# Surrogate-model predictions

According to ML-r²SCAN+rVV10, HgBa2In2I6 in P-1, No. 2 has a cohesive energy with spin-orbit coupling of 2.75 eV/atom.
At the ML-DFT-r2SCAN level, CaTaMn4 in F-43m, No. 216 shows a cohesive energy with spin-orbit coupling of 3.60 eV/atom.
According to ML-r²SCAN+rVV10, LiRbO in Pmmn, No. 59 has a cohesive energy with spin-orbit coupling of 3.31 eV/atom.
At the ML-r²SCAN+rVV10 level, Mg12SbTe10I in P-42m, No. 111 shows a cohesive energy with spin-orbit coupling of 2.92 eV/atom.
At the ML-r²SCAN+rVV10 level, C3H3F3N4 in P21/c, No. 14 shows a cohesive energy with spin-orbit coupling of 4.56 eV/atom.
According to ML-DFT-r2SCAN, Au2TaF3 in C2/m has a cohesive energy with spin-orbit coupling of 4.90 eV/atom.
At the ML-DFT-r2SCAN level, Mg2ZnIr2Au3 in Pmm2, No. 25 shows a cohesive energy with spin-orbit coupling of 3.87 eV/atom.
At the ML-DFT-r2SCAN level, RhZn5 in Cmmm shows a cohesive energy with spin-orbit coupling of 2.33 eV/atom.